ML-r²SCAN+rVV10 predicts that AgAlBeI8Sr (P21, #4) has a mh* of 2.8 m_e.
ML-r²SCAN gives Ca2PdH4 (Pnma) a mh* of 1.1 m_e.